ML-DFT (r2SCAN) gives TlZrLi2 in R-3m an enthalpy of formation of -0.12 eV/atom.